Estimated by a model fitted to DFT

| compound | system | method | remark | (0/2+) CTL above the VBM [eV] |
|---|---|---|---|---|
| germanium-I | complex of substitutional antimony and interstitial copper | surrogate HSE06 | shallow levels aren't counted | 0.64 |